Machine-learning estimates, not calculations

[ML-estimated HSE06] wurtzite GaN, substitutional Li on the Ga sublattice next to an O_i interstitial (remark: shallow levels aren't counted): +1/0 level relative to the VBM = 0.5 eV
[surrogate HSE06] monoclinic HfO2, B on Hf's site next to Te on O's site (remark: shallow levels aren't counted): E(+3/+1) − E_VBM = 1.93 eV
[ML-predicted HSE06] zinc-blende GaAs, Mg_Ga-Y_Ga pair: pair binding energy (Mg_Ga(-1) + Y_Ga(0) → Mg_Ga–Y_Ga(-1)) = -0.01 eV
[estimated HSE06] 4H-SiC, In on Si's site next to Mg on Si's site: binding energy evaluated at the conduction band's bottom = -0.96 eV
[ML-predicted HSE06] beta-Ga2O3, arsenic in place of one oxygen atom paired with an indium atom occupying a gallium site: binding energy (positive if they attract) (As_O(+5) + In_Ga(0) → As_O–In_Ga(+5)) = -0.15 eV
[ML-predicted HSE06] alpha-Al2O3, complex of Ag at an Al site and a N_i interstitial: binding energy with pair and constituents neutral = 3.35 eV
[surrogate HSE06] monoclinic ZrO2, nearest-neighbor pair of a C atom at an interstitial site and Y at a Zr site (remark: shallow levels aren't counted): location of ε(0/-1) above the valence band edge = 3.32 eV
[surrogate HSE06] α-quartz SiO2, 1NN complex of substitutional Na on the Si site with the Ge-on-Si substitution (remark: shallow levels aren't counted): position of the +2/+1 level above the VBM = 0.31 eV